La2I7Br9Cl2 in I212121 / ML-r2SCAN+rVV10 / E(VB) − E(VB−1) 0.019 eV
Ac2Sr29O32 in P31m, no. 157 / ML-r²SCAN / E(VB) − E(VB−1) 0.000 eV
VSr2O4Cl in Pbcm, no. 57 / ML-r²SCAN / E(VB) − E(VB−1) 0.001 eV
Hg4Sn7AgNd3Se23 in P6_3, no. 173 / ML-r2SCAN+rVV10 / E(VB) − E(VB−1) 0.001 eV
TlCsGeOSe2 in C2/m, no. 12 / ML-r2SCAN+rVV10 / E(VB) − E(VB−1) 0.042 eV
NaSbBr2F4 in P42/m / ML-r²SCAN / E(VB) − E(VB−1) 0.003 eV
YRb2CsBr6 in P2_1/c, no. 14 / ML-r2SCAN+rVV10 / E(VB) − E(VB−1) 0.000 eV
InLi2Rb3Br6 in C2/m, no. 12 / ML-r2SCAN+rVV10 / E(VB) − E(VB−1) 1.437 eV
SrTa2S6 in C2/m / ML-r2SCAN+rVV10 / E(VB) − E(VB−1) 0.169 eV
monosodium phosphate in P2_1/c, no. 14 / ML-r²SCAN / E(VB) − E(VB−1) 0.000 eV
SiTcO3F5 in P-1, no. 2 / ML-r2SCAN+rVV10 / E(VB) − E(VB−1) 0.009 eV
AgCoTeS in P1 / ML-r2SCAN+rVV10 / E(VB) − E(VB−1) 0.247 eV
Ti4ScBiCa4O15 in P2/m, no. 10 / ML-r²SCAN / E(VB) − E(VB−1) 0.068 eV
B7H14Br2O3 in Pmn21 / ML-r2SCAN+rVV10 / E(VB) − E(VB−1) 0.000 eV
PdK2Br4F2 in P2_1/c, no. 14 / ML-r²SCAN / E(VB) − E(VB−1) 0.019 eV
TiAlBa2Si2O9F in P-1, no. 2 / ML-r²SCAN / E(VB) − E(VB−1) 0.011 eV
Sn2Zn3P4Te in I-4m2, no. 119 / ML-r2SCAN+rVV10 / E(VB) − E(VB−1) 0.003 eV
cadmium tellurite in Pnma, no. 62 / ML-r²SCAN / E(VB) − E(VB−1) 0.000 eV
Cs2SnCl6 in P4/mnc / ML-r2SCAN+rVV10 / E(VB) − E(VB−1) 0.001 eV
Dy2SrS2O14Te2 in P-1, no. 2 / ML-r²SCAN / E(VB) − E(VB−1) 0.033 eV
ordered Rb0.5Li0.5NO3 in P2_1, no. 4 / ML-r²SCAN / E(VB) − E(VB−1) 0.001 eV
TiSnP2O8 in C2/m, no. 12 / ML-r²SCAN / E(VB) − E(VB−1) 0.742 eV
PtNa2Br4 in I4/mmm, no. 139 / ML-r2SCAN+rVV10 / E(VB) − E(VB−1) 0.027 eV
Rb4Tl4SnPbO12 in P21/c / ML-r²SCAN / E(VB) − E(VB−1) 0.002 eV
MgCs2F4 in I4/mmm, no. 139 / ML-r²SCAN / E(VB) − E(VB−1) 0.002 eV
MoCd2O3F4 in I4_1/amd, no. 141 / ML-r2SCAN+rVV10 / E(VB) − E(VB−1) 0.008 eV
Cd3LiCsO4 in Cm, no. 8 / ML-r²SCAN / E(VB) − E(VB−1) 0.018 eV
Ho3YTe3N2 in Pnna, no. 52 / ML-r2SCAN+rVV10 / E(VB) − E(VB−1) 0.172 eV
Au2Sb3Xe2F19 in P-1, no. 2 / ML-r2SCAN+rVV10 / E(VB) − E(VB−1) 0.225 eV
TiZr2InN5 in Cmcm, no. 63 / ML-r²SCAN / E(VB) − E(VB−1) 0.127 eV
C5H5SeN3 in P-1 / ML-r2SCAN+rVV10 / E(VB) − E(VB−1) 0.076 eV
TaGaMg2N4 in Pmn2_1, no. 31 / ML-r²SCAN / E(VB) − E(VB−1) 0.010 eV